At the ML-r²SCAN level, a-Fe0.45Nb0.22B0.22P0.11 (remark: a learned potential made the glass) shows a mass per unit volume of 7.23 g/cm3. According to ML-r2SCAN+rVV10, amorphous Te70Nb17Si8Bi5 oxide (remark: a learned potential made the glass) has a mass per unit volume of 5.33 g/cm3.